Surrogate-model predictions

formula  space group  case  method  remark  result
α-Al2O3  -  nearest-neighbor pair of Nb replacing an Al atom and F in place of one O atom  estimated HSE06  -  binding energy (positive if they attract) (F_O(+1) + Nb_Al(0) → F_O–Nb_Al(+1)) 0.23 eV
ZrSiO4  I41/amd  nearest-neighbor pair of a Cr interstitial and Al on the Si site  estimated HSE06  shallow levels aren't counted  ε(-1/-2) referenced to the valence band edge 6.27 eV
h-BN  P63/mmc  F on N's site next to Nb on B's site  estimated HSE06  -  defect-pair binding energy for F_N(+2) + Nb_B(+2) → F_N–Nb_B(+4) -1.74 eV
4H-SiC  -  nearest-neighbor pair of magnesium at a silicon site and substitutional boron on the silicon sublattice  surrogate HSE06  shallow levels aren't counted  E_C − ε(-1/-2) 1.94 eV
zinc-blende ZnSe  -  oxygen interstitial beside a lithium interstitial  estimated HSE06  -  binding energy for all-neutral constituents 0.29 eV
β-Ga2O3  C2/m  vacancy of Ga next to interstitial O  ML-predicted HSE06  shallow levels aren't counted  +1/0 level below the conduction band minimum 2.6 eV
bixbyite In2O3  -  1NN complex of substitutional Ge on the In site with interstitial Cu  estimated HSE06  shallow levels aren't counted  +3/+2 level below the conduction band minimum 1.49 eV
Si2N2O  Cmc21  interstitial Se diffusion, orthorhombic, charge -2  surrogate r2SCAN  -  long-range migration barrier 0.89 eV
zircon-type HfSiO4  -  antimony at a hafnium site next to yttrium replacing a silicon atom  surrogate HSE06  shallow levels aren't counted  transition level above valence band (0/-2) 4.66 eV
diamond cubic Si  -  substitutional Sb on the Si sublattice next to interstitial Na  ML-predicted HSE06  -  binding energy evaluated at mid-gap -0.39 eV
hexagonal GaN  -  extra, interstitial O atom beside a Cd_Ga substitution  ML-HSE06  -  stabilization energy of the pair in Cd_Ga(0) + O_i(0) → Cd_Ga–O_i(0) 0.73 eV
cubic Sc2O3  Ia-3  Li on Sc's site next to interstitial vanadium (V, which isn't a vacancy)  surrogate HSE06 hybrid DFT  -  E_bind for neutral defects (positive if bound) 7.85 eV
2H-MoS2  P63/mmc  Fe_i-H_i pair  estimated HSE06  shallow levels aren't counted  +1/0 level, VBM-referenced 1.09 eV
periclase (MgO)  -  interstitial Ni next to interstitial Ni  ML-predicted HSE06  -  binding energy of the pair in charge state -1 0.54 eV
alpha-quartz SiO2  P3221  extra Cu atom between lattice sites paired with interstitial O at nearest-neighbour distance  estimated HSE06  -  complex binding energy with E_F at the valence band's top -0.6 eV
β-Si3N4  -  La on Si's site next to Ta on Si's site  surrogate HSE06  -  binding energy (positive if they attract) (Fermi level at mid-gap) 0.88 eV